TlPt on amorphous ZrO2 was studied in ML-r²SCAN (remark: a learned potential made the glass; this method failed a lab check), where its effective work function equals 4.21 eV.

Within ML-r2SCAN with HSE06 band edges, the interface between ZrAl3 and β-Ga2O3(100) (remark: this method failed a lab check) is found to have an electron barrier of 0.05 eV.

Within ML-r²SCAN, PtGaSi2 (space group P-1) is found to have a predicted band gap of 0.00 eV.

Within ML-r2SCAN with HSE06 band edges, the interface between HfAl3 and In2AsP(001) (remark: this method failed a lab check) is found to have an electron barrier of -0.14 eV.

Within ML-r2SCAN+U+rVV10, Sr16Sc7GaW8O48 (space group P-1) is found to have a shear modulus of 79 GPa.

Within ML-r²SCAN, neutral Vac_Sr in Sr3(InO3)2 (space group R-3c) (in the strontium-rich limit) is found to have a defect formation energy of 8.52 eV.

A neutral O vacancy in Pm3AlB2O9 (space group P21/m) (O-rich) was studied in ML-r2SCAN+rVV10, where its defect formation energy equals 6.47 eV.

Within an ML model of a dielectric-dependent hybrid with spin–orbit coupling, a SrSnO3/LaAl0.25Lu0.75O3 heterostructure, (001) orientation, at the in-plane lattice constant of KNbO3 (remark: this method failed a lab check) is found to have a hole barrier from the first layer into the second of -1.26 eV.